* titanium (Ti) [P63/mmc, No. 194], Fe as a dilute alloying solute: ML-r2SCAN meta-GGA heat of solution from its element 0.6 eV
* Au [Fm-3m], dilute Si solute: ML-r2SCAN meta-GGA heat of solution from its element 1.0 eV
* indium metal (In) [I41/amd, No. 141], Ag as a dilute alloying solute: ML-r2SCAN meta-GGA heat of solution from its element 0.3 eV
* fcc cobalt metal, Ti as a dilute alloying solute: ML-r2SCAN meta-GGA heat of solution from its element -0.8 eV
* P [R-3m], dilute Hf solute: ML-r2SCAN+rVV10 heat of solution from its element -0.6 eV
* tellurium (Te) [Im-3m, No. 229], Cu as a dilute alloying solute: ML-r2SCAN meta-GGA heat of solution from its element 0.2 eV
* elemental gallium (Ga) [P63/mmc, No. 194], Mn as a dilute alloying solute: ML-r2SCAN meta-GGA heat of solution from its element -0.1 eV
* manganese metal (Mn) [I-43m, No. 217], Te as a dilute alloying solute: ML-r2SCAN meta-GGA heat of solution from its element 0.1 eV